amorphous Si–La–Na–O (26.4 at.% Si, 5.5 at.% La, 4.8 at.% Na and 63.4 at.% O)
functional: ML-r²SCAN with HSE06's shift
remark: a learned potential made the glass; this method failed a lab check
refractive index at 633 nm: 1.58

amorphous La–Ba–Hf–O (25.4 at.% La, 8 at.% Ba, 6.8 at.% Hf and 59.8 at.% O)
functional: ML-r²SCAN with HSE06's shift
remark: a learned potential made the glass; this method failed a lab check
refractive index at 633 nm: 2.03

amorphous Sr–Zr–O–N (37.5 at.% Sr, 12.5 at.% Zr, 25 at.% O and 25 at.% N)
functional: ML-r²SCAN with HSE06's shift
remark: a learned potential made the glass; this method failed a lab check
refractive index at 633 nm: 2.19

amorphous N61Si20B10H9 at 2.156 g/cm³
functional: ML-r²SCAN with HSE06's shift
remark: a learned potential made the glass; this method failed a lab check
refractive index at 633 nm: 1.81